Estimates for ideal, clean interfaces

ML-estimated r²SCAN+rVV10 predicts that orthorhombic KO(010)/cubic GaN(110) has a work of separation of 0.79 J/m².

ML-estimated r²SCAN+rVV10 predicts that rutile IrO2(101)/hexagonal Be(10-10) has a work of separation of 4.17 J/m².

ML-estimated r²SCAN+rVV10 gives orthorhombic AlGaN2(100) [wurtzite (11-20)]/zinc-blende AlSb(110) a work of separation of 1.01 J/m².

ML-estimated r²SCAN+rVV10 gives CaWO4(112) with a Tl(0001) overlayer (remark: this method failed a lab check: a work of adhesion's change between two substrates) a work of separation of 0.44 J/m².

ML-estimated r²SCAN+rVV10 predicts that cubic ScAs(100)/cubic Ge(100) (remark: this method failed a lab check: work of separation) has a work of separation of 1.42 J/m².

ML-estimated r²SCAN+rVV10 gives D03 Fe3Al(110)/tetragonal Mo2B(001) a work of separation of 4.79 J/m².

ML-estimated r²SCAN+rVV10 gives cubic PtAl(100)/orthorhombic K2PtS2(001) (remark: this method failed a lab check: work of separation) a work of separation of 0.47 J/m².

ML-estimated r²SCAN+rVV10 predicts that tetragonal Ba2Nb5O9(001)/orthorhombic ScGe(111) has a work of separation of 1.54 J/m².

ML-estimated r²SCAN+rVV10 predicts that hexagonal GaN(10-10)/rock-salt KF(100) has a work of separation of 0.59 J/m².

ML-estimated r²SCAN+rVV10 predicts that cubic Mo3Ga(100)/B2 TiRe(100) has a work of separation of 6.07 J/m².

ML-estimated r²SCAN+rVV10 gives hexagonal PtSn(10-10)/C40 TaGe2(10-11) a work of separation of 1.89 J/m².

ML-estimated r²SCAN+rVV10 predicts that cubic YPt3(100)/orthorhombic BaTiO3(010) (remark: this method failed a lab check: work of separation) has a work of separation of 1.49 J/m².

ML-estimated r²SCAN+rVV10 gives hexagonal Mg(0001)/L12 ThRh3(100) a work of separation of 4.05 J/m².

ML-estimated r²SCAN+rVV10 gives fcc Al(111)/fcc Au(100) a work of separation of 2.83 J/m².

ML-estimated r²SCAN+rVV10 predicts that CrB-type NiB(010)/fcc Pt(100) has a work of separation of 3.66 J/m².

ML-estimated r²SCAN+rVV10 predicts that P21/m Nb2Se3(10-1) on P21/m MoTe2(001) has a work of separation of 0.35 J/m².

ML-estimated r²SCAN+rVV10 predicts that tetragonal YSi2(103)/orthorhombic YCuS2(100) (remark: this method failed a lab check: work of separation) has a work of separation of 0.86 J/m².

ML-estimated r²SCAN+rVV10 predicts that C49-structured TiSi2(010) with a Mg(0001) overlayer (remark: this method has passed no lab check, and failed one on pairs that react) has a work of separation of 1.82 J/m².

ML-estimated r²SCAN+rVV10 gives bcc V(110)/monoclinic Co2Al9(011) a work of separation of 3.98 J/m².

ML-estimated r²SCAN+rVV10 predicts that cubic YSb(100)/rhombohedral KPrS2(10-14) (remark: this method failed a lab check: work of separation) has a work of separation of 0.93 J/m².

ML-estimated r²SCAN+rVV10 predicts that hexagonal Hf5Ge3(0001)/orthorhombic RuGa2(001) (remark: this method failed a lab check: work of separation) has a work of separation of 2.99 J/m².

ML-estimated r²SCAN+rVV10 predicts that GaSe(0001) (P63/mmc)/rhombohedral Ge4As2Te7(0001) has a work of separation of 0.23 J/m².

ML-estimated r²SCAN+rVV10 gives hexagonal PdTe(10-10)/tetragonal V3B2(110) a work of separation of 3.39 J/m².

ML-estimated r²SCAN+rVV10 predicts that IrO2(110) with a Sb(0001) overlayer (remark: this method has passed no lab check, and failed one on pairs that react) has a work of separation of 1.23 J/m².

ML-estimated r²SCAN+rVV10 gives R-3c Ni3C(10-14) on Cmcm Nb2B3(010) a work of separation of 5.35 J/m².

ML-estimated r²SCAN+rVV10 gives I-42d CuInS2(103) on F-43m AlP(110) a work of separation of 1.15 J/m².

ML-estimated r²SCAN+rVV10 gives hexagonal Ta3AlC2(0001)/tetragonal Ta2Ni(101) a work of separation of 4.99 J/m².

ML-estimated r²SCAN+rVV10 gives hexagonal Pd2Ge(11-21)/bcc W(110) a work of separation of 3.95 J/m².

ML-estimated r²SCAN+rVV10 gives α-V3S(110)/cubic ScN(100) (remark: this method failed a lab check: work of separation) a work of separation of 3.11 J/m².

ML-estimated r²SCAN+rVV10 predicts that fcc Al(110)/tetragonal SnO2(110) (remark: this method failed a lab check: work of separation) has a work of separation of 2.09 J/m².

ML-estimated r²SCAN+rVV10 gives TiAl-terminated Ti3AlC(111) with a Tl(0001) overlayer (remark: this method has passed no lab check, and failed one on pairs that react) a work of separation of 1.98 J/m².

ML-estimated r²SCAN+rVV10 predicts that P-6m2 TaN(10-10) on Im-3m V(100) has a work of separation of 4.72 J/m².